Crystal & Symmetry & Functional & Electron polaron coupling constant α \\
\hline
Al₄Zn₄Sb₄SeS₃ & R3m & ML-r2SCAN & 0.4 \\
ZnCdSi2P4 & I-4 & ML-r2SCAN & 0.20 \\